1. scandium oxide chloride (ScOCl) (#166): ML-r2SCAN+rVV10 effective mass of electrons 2.3 m0
2. Co$_2$CuHf$_3$InSb$_2$ (#156), carriers: electrons: ML-HSE06 with spin-orbit coupling where it matters, over all directions effective mass of electrons 1.0 m0
3. CuI$_4$Na (#14): ML-DFT-r2SCAN effective mass of electrons 0.9 m0
4. ZnBe2Si3N6 (Cm): ML-DFT-r2SCAN effective mass of electrons 0.5 m0